Predictions of a model fitted to DFT for known or invented materials (not simulated directly).

When the ZrO₂/SiY interface is calculated with ML-DFT (r2SCAN) (remark: a learned potential made the glass; this method failed a lab check), the effective work function is 3.59 eV.

When the Ba_W defect in Ba₂P₂WO₉ (#2) (growth conditions giving the lowest defect formation energy) is calculated with ML-r²SCAN with HSE06 band edges (remark: further charges may be stable), the formation energy with Fermi level in mid gap is 3.15 eV.

When Ac₂Th₂O₇ (#12) is calculated with ML-PBE0, the static dielectric constant is 15.1.

When La₄SnCBi (#63) is calculated with ML-DFT (r2SCAN), the plasma frequency is 2.02 eV.

We ran ML-DFT (r2SCAN) on Ti4GaC2Zn2 (P63/mmc) and found that its formation energy is -0.65 eV/atom.

When the Ga₀.₈₁₂₅In₀.₁₈₇₅As/CdSe interface, strained to GaAs (001) is calculated with ML-HSE06 + spin-orbit coupling (remark: this method failed a lab check), the hole barrier from the first layer into the second is 0.65 eV.

We ran ML-DFT (r2SCAN) on PtCu₂Ga₃ (#71) and found that its plasma frequency is 5.98 eV.

We ran ML-r²SCAN with HSE06's shift on amorphous Zr₀.₆₆Nb₀.₂₂Hf₀.₁₂O₂.₁₁ (remark: a learned potential made the glass; this method failed a lab check) and found that its predicted Tauc gap is 4.45 eV.

We ran ML-DFT (r2SCAN) on the neutral V_Al defect in Ti₄AlC₃ (#194) (under aluminum-rich conditions) and found that its formation energy is 2.80 eV.

We ran ML-DFT (r2SCAN) on Ba₄ZrSb₄ (#14) and found that its bulk modulus is 27.2 GPa.

We ran ML-DFT (r2SCAN) on Cu₈Sn (001) (#139) and found that its work function is 4.43 eV.

We ran an ML model of a calculation of effective masses (r²SCAN on HSE06's structure, without spin-orbit coupling) on Ba₃Al₂O₆ (#139) and found that its mean hole mass is 1.35 mₑ.